Estimates for ideal, clean interfaces

Compound, Functional, Remark, Result
Pm-3m LaMg(100) on P6422 TaSi2(10-10), surrogate r2SCAN+rVV10, -, work of separation (WoS) 3.28 J m⁻²
Ca (111)–YF3 (010) interface, surrogate r2SCAN+rVV10, this method failed a lab check: a work of adhesion's change between two substrates, interfacial cleavage energy 0.57 J m⁻²
hexagonal NdGa2 (10-11)/cubic HfO2 (110) interface, surrogate r2SCAN+rVV10, this method failed a lab check: work of separation, work of separation (WoS) 1.46 J m⁻²
tetragonal InBi (001)/MAX-phase Zr2InN (10-10) interface, surrogate r2SCAN+rVV10, -, work of separation (WoS) 1.2 J m⁻²
cubic MgSe (100)/monoclinic ZnAs2 (100) interface, surrogate r2SCAN+rVV10, -, work of separation (WoS) 0.42 J m⁻²
P63/mcm Ta5N6(0001) on I4/mmm TaNi2(001), surrogate r2SCAN+rVV10, -, work of separation (WoS) 2.85 J m⁻²
I4/mmm Na2HgO2(001) on F-43m ScAuSn(100), surrogate r2SCAN+rVV10, -, work of separation (WoS) 0.55 J m⁻²
Im-3m Mo(110) on I4/mmm K2UO4(001), surrogate r2SCAN+rVV10, this method failed a lab check: work of separation, work of separation (WoS) 0.63 J m⁻²